Predictions of a model fitted to DFT for known or invented materials (not calculations):

| Crystal | Symmetry | System | Method | Remark | Result |
|---|---|---|---|---|---|
| NbTeF₂ | Cmcm, No. 63 | - | ML-DFT-HSE06 | - | ε∞ 7.53 |
| AlMoO₃ | R3c, No. 161 | - | ML-r2SCAN+U | - | B0 218 GPa |
| Al₀.₁₈₇₅Ga₀.₈₁₂₅Sb/In₀.₀₆₂₅Ga₀.₉₃₇₅Sb heterostructure, coherently strained to (001)-oriented GaP | - | - | ML-HSE06 + spin-orbit coupling | this method failed a lab check | band offset VBM(first layer) − VBM(second layer) -0.09 eV |
| Zn₃O(CrO₄)₂ | P2₁/m, No. 11 | O vacancy defect, growth conditions most conducive to defect formation | ML-r2SCAN with HSE06 band edges | further charges may be stable | defect formation energy E^f for a mid-gap Fermi level 1.19 eV |
| FeAl₂Sn₂ | C2/m, No. 12 | - | ML-DFT-r2SCAN | without LO-TO splitting | highest optical phonon frequency at Γ 336 cm^-1 |
| Y₃Ir₂In₄ | P-6, No. 174 | (12-31) face | ML-BEEF-vdW, on RPBE's structures | - | E_ads(S) from BEEF-vdW -2.39 eV |
| ZnFeO(PO4) | Cc | - | ML-r2SCAN+U and HSE06 | - | low-frequency dielectric constant 14.2 |
| Rb₂Cu(H₂P₂O₇)₂·2H₂O | P-1, No. 2 | - | ML-DFT-HSE06 | - | ε∞ 2.25 |